Neural-network predictions for real and hypothetical materials

Formula; Theory; Remark; Dens. [g/cc]
amorphous Si54Pb46 oxide; ML-r2SCAN+rVV10; a learned potential made the glass; 5.5
amorphous Ge–Sb–Te (49 at.% Ge, 31 at.% Sb and 20 at.% Te); ML-r2SCAN+rVV10; a learned potential made the glass; 5.7
amorphous Si57N22P16Ti5 oxide; ML-r2SCAN+rVV10; a learned potential made the glass; 2.6
amorphous barium germanium oxide (Ge/(Ba+Ge) = 0.16); ML-r2SCAN+rVV10; a learned potential made the glass; 5.5
amorphous Sb–Te–Se (14 at.% Sb, 11 at.% Te and 75 at.% Se); ML-r2SCAN+rVV10; a learned potential made the glass; 4.8
amorphous titanium hafnium oxide (Ti0.51Hf0.49O2); ML-r2SCAN+rVV10; a learned potential made the glass; 6.8
amorphous SiZrBOx (Si:Zr:B = 39:33:28); ML-r2SCAN+rVV10; a learned potential made the glass; 3.2
amorphous MgSiGeZrOx (Mg:Si:Ge:Zr = 38:26:20:16); ML-r2SCAN+rVV10; a learned potential made the glass; 3.7
amorphous Hf-Al-Ta-B-O-N (cation ratio Hf:Al:Ta:B = 33:27:25:15, N/(N+O) = 0.5); ML-r2SCAN+rVV10; a learned potential made the glass; 7.5
amorphous SiAlSrOx (Si:Al:Sr = 52:41:7); ML-r2SCAN+rVV10; a learned potential made the glass; 2.7
amorphous Sn66La18Sr16 oxynitride with 34% N; ML-r2SCAN+rVV10; a learned potential made the glass; 6.1
amorphous Ge–Si–Sb–Te (8 at.% Ge, 13 at.% Si, 41 at.% Sb and 38 at.% Te); ML-r2SCAN+rVV10; a learned potential made the glass; 5.4
amorphous LaSiHfOx (La:Si:Hf = 72:18:10); ML-r2SCAN+rVV10; a learned potential made the glass; 6.1
amorphous W–Cu–Al–P (36 at.% W, 26 at.% Cu, 19 at.% Al and 19 at.% P); ML-r2SCAN; a learned potential made the glass; 10.8
amorphous hafnium germanium tin oxide (Hf0.75Ge0.19Sn0.06O2); ML-r2SCAN+rVV10; a learned potential made the glass; 8.3
amorphous Si–Sb–S (20 at.% Si, 13 at.% Sb and 67 at.% S); ML-r2SCAN+rVV10; a learned potential made the glass; 2.5